Output of a DFT surrogate (not first-principles results).

With ML-DFT (r2SCAN), we obtain for DyAsS (Pnma) a mean LO phonon frequency ω$_{LO}$ of 27.0 meV.

With ML-r2SCAN+rVV10 and r2SCAN, we obtain for Bi(NH$_{3}$)Cl$_{3}$ (P$\bar{1}$) a mean LO phonon frequency ω$_{LO}$ of 27.9 meV.

Calculations on yttrium(III) bromide (Pnma) with ML-DFT (r2SCAN) yield a mean LO phonon frequency ω$_{LO}$ of 24.1 meV.

With ML-DFT (r2SCAN), we obtain for DyCrRuO$_{6}$ (C2/c) a mean LO phonon frequency ω$_{LO}$ of 59.8 meV.

With ML-DFT (r2SCAN), we obtain for tellurium(VI) oxide (R3c) a mean LO phonon frequency ω$_{LO}$ of 74.5 meV.

Calculations on AgY5S8 (F-43m) with ML-DFT (r2SCAN) yield a mean LO phonon frequency ω$_{LO}$ of 38.2 meV.

With ML-DFT (r2SCAN), we obtain for orthorhombic Li2ZnGeS4 (Pmn2_1) a mean LO phonon frequency ω$_{LO}$ of 45.5 meV.

Calculations on Cs$_{2}$LiGaF$_{6}$ (R$\bar{3}$m) with ML-DFT (r2SCAN) yield a mean LO phonon frequency ω$_{LO}$ of 38.1 meV.

Calculations on BiAl3Te3 (Cmc21) with ML-DFT (r2SCAN) yield a mean LO phonon frequency ω$_{LO}$ of 28.8 meV.

With ML-DFT (r2SCAN), we obtain for SnB$_{4}$O$_{8}$ (C2/c) a mean LO phonon frequency ω$_{LO}$ of 90.4 meV.

Calculations on trifluoroborane (P6$_{3}$/m) with ML-DFT (r2SCAN) yield a mean LO phonon frequency ω$_{LO}$ of 76.4 meV.

With ML-DFT (r2SCAN), we obtain for LaGaOSe$_{2}$ (Pbcm) a mean LO phonon frequency ω$_{LO}$ of 30.3 meV.